compound; space group; functional; real permittivity ε′ at 633 nm
tetragonal Sn₃Sr₄Si; P4/mmm, no. 123; ML-r2SCAN meta-GGA; 2
Sc4PdInGa2; Cmmm; ML-r2SCAN meta-GGA; 2
cubic Ga₃ZnCo₃; Ia3̄d, no. 230; ML-r2SCAN meta-GGA; -3
rhombohedral ZnRh₈Y₃; R3m, no. 160; ML-r2SCAN meta-GGA; -14
PrNiPtAl5; Imm2; ML-r2SCAN meta-GGA; 3
Sr3Au2Ga4; C2/m; ML-r2SCAN meta-GGA; -8
cubic Ir₂Sn₈In₈Sr₁₁; Fm3̄m, no. 225; ML-r2SCAN meta-GGA; 2
monoclinic Fe₈Ca₃SrAs₈; P2₁/m, no. 11; ML-r2SCAN meta-GGA; 6
orthorhombic Ni₃La₃Ge₇; Amm2, no. 38; ML-r2SCAN meta-GGA; 0
Be2RhPtN; P4/mmm; ML-r2SCAN+rVV10; -5
orthorhombic Au₂Pd₇La₁₅Sr₉; Cmcm, no. 63; ML-r2SCAN meta-GGA; -7
hexagonal SnCdMg₁₄; P6̄m2, no. 187; ML-r2SCAN meta-GGA; -34
orthorhombic Ni₃CuLa₃; Imm2, no. 44; ML-r2SCAN meta-GGA; -2
La3In4Pt4; Immm; ML-r2SCAN meta-GGA; -1
LuPd7; Fm-3m; ML-r2SCAN meta-GGA; -8
orthorhombic Cu₃Ba₂; Immm, no. 71; ML-r2SCAN meta-GGA; -5
tetragonal SnTa₄FeMg₂; P4/mmm, no. 123; ML-r2SCAN meta-GGA; 2
tetragonal Bi₂MgLa; I4/mmm, no. 139; ML-r2SCAN+rVV10; 11
orthorhombic Al₄SrCa₂; Immm, no. 71; ML-r2SCAN meta-GGA; -7
cubic CuNiGe; F4̄3m, no. 216; ML-r2SCAN meta-GGA; -9
tetragonal Zn₂Pd₄MgGe; P4/mmm, no. 123; ML-r2SCAN meta-GGA; -7
monoclinic Sc₅SiS₅; C2/m, no. 12; ML-r2SCAN meta-GGA; 7
tetragonal AlZn₈; I4/mmm, no. 139; ML-r2SCAN meta-GGA; -30
tetragonal Ti₄W; I4/m, no. 87; ML-r2SCAN meta-GGA; 0
ScTi6MnPd4; Fmm2; ML-r2SCAN meta-GGA; -3
hexagonal MoSc₂N₄; P6₃/mmc, no. 194; ML-r2SCAN meta-GGA; 8
hexagonal MnV₆Si₂; P6̄2m, no. 189; ML-r2SCAN meta-GGA; 1
tetragonal Au₈SrAs₄; I4/mmm, no. 139; ML-r2SCAN meta-GGA; -2
trigonal Ni₂Ga₂₁ZrMg₃₇La₆; P3̄m1, no. 164; ML-r2SCAN meta-GGA; -8
hexagonal Mg₆PtSi₂; P6̄2m, no. 189; ML-r2SCAN meta-GGA; 2
Li3Ga8Co3Ge4; I-42d; ML-r2SCAN meta-GGA; 13
monoclinic AgSc₄Sb₂Se₉; C2/m, no. 12; ML-r2SCAN+rVV10; 15